Machine-learning estimates, not calculations

[ML-r²SCAN+rVV10] P63/mmc V2GaC(0001)/Fm-3m Pd(111): separation work = 5.59 J/m^2
[ML-r²SCAN+rVV10] I4/mmm Pt2Si(100)/Pmn21 AgCu2PS4(010) (remark: this method failed a lab check: work of separation): separation work = 1.2 J/m^2
[ML-r²SCAN+rVV10] P21/c MoO2(010)/Fm-3m CaS(100) (remark: this method failed a lab check: work of separation): separation work = 0.59 J/m^2
[ML-r²SCAN+rVV10] Fd-3m ZnCr2O4(110)/P4mm BaTiO3(110): separation work = 2.86 J/m^2
[ML-r²SCAN+rVV10] P6/mmm LaZn5(10-10)/Cmcm LaRh(010): separation work = 2.15 J/m^2
[ML-r²SCAN+rVV10] Cmcm TiSi2(010)/P41212 SiO2(001) (remark: this method failed a lab check: work of separation): separation work = 2.57 J/m^2
[ML-r²SCAN+rVV10] Pmmn Cu3Al(001)/Im-3m Cr(100): separation work = 3.03 J/m^2
[ML-r²SCAN+rVV10] P63/mmc Tb(0001)/R-3m KSmS2(10-14) (remark: this method failed a lab check: work of separation): separation work = 1.52 J/m^2